Estimated by a model fitted to DFT

1. hafnium oxide (HfO$_{2}$) in No. 29, vanadium interstitial defect complexed with substitutional Sn on the Hf site: ML-estimated hybrid DFT (HSE06) pairing energy for Sn$_{\mathrm{Hf}}^{2-}$ + vanadium$_{\mathrm{i}}^{2-}$ -> (Sn$_{\mathrm{Hf}}$-vanadium$_{\mathrm{i}}$)$^{4-}$ (energy cost of separating the pair) 0.16 eV
2. theta-alumina in No. 12, F-C pair (F$_{\mathrm{O}}$–C$_{\mathrm{O}}$): ML-estimated hybrid DFT (HSE06) pairing energy for E$_{F}$ at the VBM (energy cost of separating the pair) -1.85 eV
3. 4H-SiC in P63mc, Bi on Si's site next to interstitial Cr: ML-predicted hybrid DFT (HSE06) pairing energy for Bi$_{\mathrm{Si}}^{-}$ + Cr$_{\mathrm{i}}^{0}$ -> (Bi$_{\mathrm{Si}}$-Cr$_{\mathrm{i}}$)$^{-}$ (energy cost of separating the pair) 0.72 eV